Calculated results with some random noise added

GeO2 in P42/mnm, vacancy-mediated Ta_Ge (V_Ge partner), q = -3, rutile
functional: approximate HSE06
diffusion barrier (along [0 0 1]): 4.47 eV

Si3N4 in P63/m, interstitial gold diffusion, β-phase, charge -1
functional: approximate r2SCAN
hopping barrier for long-range diffusion (along [0 0 1]): 0.42 eV